Surrogate-model predictions

crystal & space group & case & functional & migration barrier [eV] \\
\hline
YF3 & Pnma & Sn migration by the interstitial mechanism, orthorhombic, charge 0 & ML-estimated r2SCAN & 0.66 \\
zinc blende ZnS & F$\bar{4}$3m & Si$_{i}$ migration, q=0 & estimated HSE06 & 0.86 \\
rhombohedral YOF & R$\bar{3}$m & yttrium-vacancy-assisted migration of yttrium-site strontium, q=-4 & estimated r2SCAN & 2.94 \\
Y2O3 & Ia-3 & Mn migration by the vacancy mechanism, bixbyite, on Y's site, paired with a vacancy of Y, charge -1 & surrogate r2SCAN & 2.72 \\
BAs & F-43m & Si migration by the interstitial mechanism, zinc-blende, charge +2 & ML-predicted r2SCAN & 1.43 \\
4H-SiC & P6$_{3}$mc & P$_{i}$ migration, q=+1 & surrogate r2SCAN & 1.47 \\
GaSb & F-43m & Ti migration by the interstitial mechanism, zinc-blende, charge +2 & estimated r2SCAN & 1.26 \\
monoclinic ZrO$_{2}$ & P2$_{1}$/c & Al$_{i}$ migration, q=+3 & ML-predicted HSE06 & 2.23 \\
ordered zinc blende SiGe & F$\bar{4}$3m & C$_{i}$ migration, q=+2 & estimated HSE06 & 0.91 \\
bixbyite In$_{2}$O$_{3}$ & Ia$\bar{3}$ & C$_{i}$ migration, q=+4 & ML-HSE06 & 1.75 \\
α-quartz SiO$_{2}$ & P3$_{2}$21 & Ga$_{i}$ migration, q=+1 & ML-HSE06 & 0.31 \\
wurtzite GaN & P6$_{3}$mc & S$_{i}$ migration, q=+2 & surrogate r2SCAN & 1.3 \\
Sc2O3 & Ia-3 & S migration by the interstitial mechanism, bixbyite, charge -2 & ML-estimated HSE06 & 1.93 \\
zinc blende CdTe & F$\bar{4}$3m & tellurium-vacancy-assisted migration of tellurium-site sulfur, q=+2 & ML-r2SCAN & 1.14 \\
bulk 2H-WS$_{2}$ & P6$_{3}$/mmc & Sn$_{i}$ migration, q=+2 & ML-predicted HSE06 & 1.42 \\
CaF2 & Fm-3m & Cr migration by the interstitial mechanism, fluorite-type, charge +2 & ML-HSE06 & 1.95 \\